Approximate values from a learned model for materials that may not exist (not simulated directly).

compound & method & remark & result \\
\hline
amorphous germanium-tellurium-selenium (26 at.% Ge, 51 at.% Te and 23 at.% Se) & ML-r2SCAN+rVV10 & a learned potential made the glass & formation energy -0.02 eV/atom \\
Re(0001) on Sc2O3(110) (bixbyite structure) & ML-r2SCAN+rVV10 with HSE06 band edges & - & Schottky barrier to the conduction band 2.08 eV \\